Surrogate-model predictions

We ran ML-predicted r2SCAN+rVV10 on a hexagonal NbSi2 (10-10)/trigonal Ti2O (10-10) junction and found that its ideal work of separation is 5.1 J/m^2.

We ran ML-predicted r2SCAN+rVV10 on a tetragonal CuGaS2 (103)/cubic Si (110) junction and found that its ideal work of separation is 1.96 J/m^2.

We ran ML-predicted r2SCAN+rVV10 on an ε-Cu15Si4 (110)/hexagonal Tc (10-11) junction and found that its ideal work of separation is 4.55 J/m^2.

When I4/mmm Tb2O2Te(103) on F-43m InP(110) is calculated with ML-predicted r2SCAN+rVV10, the ideal work of separation is 0.69 J/m^2.